# Learned estimates of DFT results for materials that may not exist

With ML-HSE06, on the structure from r2SCAN, we obtain for CoHg₃Mg₄Li₈P₈ [P4̄, tetragonal] a high-frequency dielectric constant (HSE06) of 8.4.
With ML-r²SCAN, we obtain for the Sn impurity in Cu at T = 400 K an intergranular segregation free energy of -0.63 eV.
With ML-r²SCAN, we obtain for a Pt₃Cu/a-Al₂O₃ gate stack (remark: a learned potential made the glass; this method failed a lab check) an eWF of 5.16 eV.
Calculations on In₀.₁₇Ge₀.₂₉Te₀.₂₄Se₀.₃ glass with ML-r2SCAN+rVV10 (remark: a learned potential made the glass) yield an energy of formation of -0.20 eV per atom.
With ML-r²SCAN, we obtain for a Zn₄AuPd₅(210) slab [P4/mmm, tetragonal] a work function Φ of 4.56 eV.
With ML-GGA-PBEsol, we obtain for W₃NpCs₂O₁₂ [R3̄m, rhombohedral] a static dielectric constant ε_0 of 51.3.
Calculations on a NbAl₂O₄(12̄0) slab [P1̄, triclinic] with ML-r2SCAN+U+rVV10 yield an ionization potential of 4.16 eV.
With ML-r²SCAN, we obtain for Al₂Na₂SeS₃ [Cmce, orthorhombic] an E_form of -1.36 eV per atom.